Estimates, from a fitted model

compound | ML-estimated coefficient of linear thermal expansion [10⁻⁶/K]
Fe2.23Co0.77O4 10
Rb3PS4 34
Mn3OsCu4 13
DyCoB5O10 6.8
Na3Al7Si6O24 8
IrSi2 7.8
MgRuO3 9
Mn2NiGe 14
Na0.8Li0.2F 34
Ga6As 15
Mn2AlC 12
Ba6CoSb2 20
Sr6HfO8 12
Zn0.98Fe0.02O 4.4
Sm4Fe2CoP2O14 9
ScCuCd2Se4 7.8